Estimates, from a fitted model

Table. ML-estimated φ [electron-volts].
trigonal SbS$_{2}$ (P$\bar{3}$m1, No. 164): 4.93
F5PbC2SIN6: 5.37
orthorhombic AgPPbSe$_{4}$ (Pnma, No. 62): 5.15
Ag3O7 (Fm-3m): 6.40